ML-r2SCAN predicts that the (11-23) surface of FeAg3 in R-3m has a r2SCAN Ead(COOH) of -0.87 eV.

an ML model of the study of adsorption in HSE06 (starting from r²SCAN's structures) predicts that the Pd3Au (111) surface in Pm-3m, #221 has a H2O adsorption energy (HSE06) of -0.35 eV.

ML-r2SCAN predicts that the Co7Pd (111) surface in Fm-3m, #225 has a r2SCAN Ead(CO) of -1.78 eV.

ML-RPBE gives the (112) surface of Mg21Sc5Ga23Sn9 in P4/mmm a H adsorption energy (RPBE) of -0.14 eV.

ML-RPBE predicts that the CsAg2Sb (11-1) surface in C2/m, #12 has an E_ads of OH (RPBE) of 0.02 eV.

ML-RPBE predicts that the Ca3Pt2As3 (010) surface in Cmcm, #63 has a H adsorption energy (RPBE) of -0.06 eV.

ML-RPBE gives the CaSc2Te4 (010) surface in Pnma, #62 a H adsorption energy (RPBE) of 0.70 eV.

an ML model of the study of adsorption in HSE06+D4 (starting from r²SCAN's structures) predicts that the AlRhGe (210) surface in Pnma, #62 has an energy change on hydrogen adsorption using the HSE06 hybrid functional with Grimme's D4 dispersion of -0.36 eV.